Estimated by a model fitted to DFT

the barium hexafluorostannate (01-12)/barium telluride (100) interface was studied in ML-predicted r²SCAN+rVV10, where its ideal work of separation (W_sep) equals 0.42 J/m2.
the scandium diboride (0001)/cobalt aluminide (110) interface was studied in ML-predicted r²SCAN+rVV10, where its ideal work of separation (W_sep) equals 4.91 J/m2.
strontium(001) in contact with C49-structured titanium disilicide (001) was studied in ML-predicted r²SCAN+rVV10 (remark: this method has passed no lab check, and failed one on pairs that react), where its separation work equals 1.43 J/m2.
Within ML-predicted r²SCAN+rVV10, the palladium monogermanide (101)/discandium carbide (10-10) interface is found to have an ideal work of separation (W_sep) of 2.46 J/m2.
Within ML-predicted r²SCAN+rVV10, the YMg(110)/AuSn(10-11) interface is found to have an ideal work of separation (W_sep) of 2.38 J/m2.
Within ML-predicted r²SCAN+rVV10, the silica(110) [I-42d]/silicon disulfide (110) interface is found to have an ideal work of separation (W_sep) of 0.36 J/m2.
Within ML-predicted r²SCAN+rVV10, CoAl(110) on Mo2N(101) (anti-anatase structure) (remark: this method has passed no lab check, and failed one on pairs that react) is found to have a separation work of 3.48 J/m2.
Within ML-predicted r²SCAN+rVV10, copper(111) in contact with lanthanum scandate (001) (remark: this method failed a lab check: a work of adhesion's change between two substrates) is found to have a separation work of 1.21 J/m2.
Within ML-predicted r²SCAN+rVV10, the Ti6O(0001)/VRh3(111) interface is found to have an ideal work of separation (W_sep) of 5.48 J/m2.
the ScPt3(110)/barium stannate (100) interface was studied in ML-predicted r²SCAN+rVV10 (remark: this method failed a lab check: work of separation), where its ideal work of separation (W_sep) equals 2.36 J/m2.
the Ir2Si(100)/HoHg(110) interface was studied in ML-predicted r²SCAN+rVV10, where its ideal work of separation (W_sep) equals 3.74 J/m2.
Within ML-predicted r²SCAN+rVV10, the nickel nitride (10-11)/ditantalum nitride (11-2-1) interface is found to have an ideal work of separation (W_sep) of 4.66 J/m2.
Within ML-predicted r²SCAN+rVV10, the Cu3Sn(100)/calcium orthovanadate (100) interface (remark: this method failed a lab check: work of separation) is found to have an ideal work of separation (W_sep) of 0.62 J/m2.
P63/mmc Mg(10-10) on P63/mmc Ti(10-10) was studied in ML-predicted r²SCAN+rVV10, where its ideal work of separation (W_sep) equals 2.36 J/m2.
Within ML-predicted r²SCAN+rVV10, the zirconium monotelluride (10-11)/palladium diarsenide (110) interface is found to have an ideal work of separation (W_sep) of 2.07 J/m2.
the cadmium(0001)/hexagonal silicon nitride (10-10) interface was studied in ML-predicted r²SCAN+rVV10 (remark: this method failed a lab check: work of separation), where its ideal work of separation (W_sep) equals 1.4 J/m2.
the niobium-tin(100)/Cu3VS4(110) interface was studied in ML-predicted r²SCAN+rVV10 (remark: this method failed a lab check: work of separation), where its ideal work of separation (W_sep) equals 2.22 J/m2.
the calcium selenide (100)/KSmS2(0001) interface was studied in ML-predicted r²SCAN+rVV10, where its ideal work of separation (W_sep) equals 0.19 J/m2.
Within ML-predicted r²SCAN+rVV10, thallium(0001) in contact with tin dioxide (101) (remark: this method failed a lab check: a work of adhesion's change between two substrates) is found to have a separation work of 1.13 J/m2.
Within ML-predicted r²SCAN+rVV10, Fm-3m Au(111) on P4/nmm BiOI(001) (remark: this method failed a lab check: work of separation) is found to have an ideal work of separation (W_sep) of 0.44 J/m2.
Within ML-predicted r²SCAN+rVV10, I41md NbAs(001) on Pm-3m CoAl(110) is found to have an ideal work of separation (W_sep) of 4.45 J/m2.
Within ML-predicted r²SCAN+rVV10, the nickel monoaluminide (110)/holmium monosulfide (100) interface is found to have an ideal work of separation (W_sep) of 1.57 J/m2.
Within ML-predicted r²SCAN+rVV10, the HoRh(100)/zinc selenide (110) interface (remark: this method failed a lab check: work of separation) is found to have an ideal work of separation (W_sep) of 2.08 J/m2.
Within ML-predicted r²SCAN+rVV10, the nickel antimonide (10-11)/zirconium tritelluride (001) interface is found to have an ideal work of separation (W_sep) of 1.39 J/m2.
Au(001) on CaWO4(112) (scheelite structure) was studied in ML-predicted r²SCAN+rVV10 (remark: this method failed a lab check: a work of adhesion's change between two substrates), where its separation work equals 0.63 J/m2.
Im-3m Ir3Ge7(100) on Pm-3m ScPt3(100) was studied in ML-predicted r²SCAN+rVV10, where its ideal work of separation (W_sep) equals 3.41 J/m2.
the YIr2(100)/Cu3VS4(100) interface was studied in ML-predicted r²SCAN+rVV10 (remark: this method failed a lab check: work of separation), where its ideal work of separation (W_sep) equals 2.3 J/m2.
Within ML-predicted r²SCAN+rVV10, the platinum silicide (100)/tungsten disilicide (101) interface is found to have an ideal work of separation (W_sep) of 3.1 J/m2.
Within ML-predicted r²SCAN+rVV10, Pm-3m YMg(110) on I41/amd TiO2(101) (remark: this method failed a lab check: work of separation) is found to have an ideal work of separation (W_sep) of 2.28 J/m2.
the vanadium diboride (10-11)/fcc cobalt(110) interface was studied in ML-predicted r²SCAN+rVV10, where its ideal work of separation (W_sep) equals 3.87 J/m2.
Within ML-predicted r²SCAN+rVV10, the holmium arsenide (100)/tetracalcium trialuminate (100) interface (remark: this method failed a lab check: work of separation) is found to have an ideal work of separation (W_sep) of 0.97 J/m2.
the Ta2Ni(110)/magnesium iodide (0001) interface was studied in ML-predicted r²SCAN+rVV10 (remark: this method failed a lab check: work of separation), where its ideal work of separation (W_sep) equals 0.54 J/m2.